Estimated by a model fitted to DFT

RhSi(111) on top of ZrTe2(0001)
functional: ML-predicted r2SCAN+rVV10
work of separation per unit area: 1.46 J/m2

cubic ZnS(110) on top of NaLuS2(0001)
functional: ML-predicted r2SCAN+rVV10
work of separation per unit area: 0.26 J/m2

GdInO3(11-20) on top of RbSmO2(0001)
functional: ML-predicted r2SCAN+rVV10
work of separation per unit area: 0.45 J/m2

ZnO(11−20) (wurtzite type)/La(001) interface
functional: ML-predicted r2SCAN+rVV10
remark: this method failed a lab check: a work of adhesion's change between two substrates
interface separation energy: 2.29 J/m2